{"formula": "CaC4O4", "sg": "I4_1/amd, #141", "xc": "ML-r²SCAN", "remark": "without LO-TO splitting", "highest optical phonon frequency at Γ [cm-1]": 1985}
{"formula": "Mg2Sc3CrS8", "sg": "R-3m", "xc": "ML-r²SCAN", "remark": "without LO-TO splitting", "highest optical phonon frequency at Γ [cm-1]": 376}
{"formula": "Cu3Zn2O5", "sg": "Ima2", "xc": "ML-r²SCAN", "remark": "without LO-TO splitting", "highest optical phonon frequency at Γ [cm-1]": 595}
{"formula": "GeNb2O5Se", "sg": "Cc, #9", "xc": "ML-r2SCANh", "remark": "without LO-TO splitting", "highest optical phonon frequency at Γ [cm-1]": 842}
{"formula": "Zr3Cu3SiPdO12", "sg": "R3, #146", "xc": "ML-r2SCAN+U", "remark": "without LO-TO splitting", "highest optical phonon frequency at Γ [cm-1]": 837}
{"formula": "Sc2LaN3", "sg": "P1, #1", "xc": "ML-r2SCANh", "remark": "without LO-TO splitting", "highest optical phonon frequency at Γ [cm-1]": 663}
{"formula": "Ag2VCeO4F6", "sg": "P-1, #2", "xc": "ML-r²SCAN", "remark": "without LO-TO splitting", "highest optical phonon frequency at Γ [cm-1]": 1193}
{"formula": "Mo2SiO5", "sg": "P-62m, #189", "xc": "ML-r²SCAN", "remark": "without LO-TO splitting", "highest optical phonon frequency at Γ [cm-1]": 938}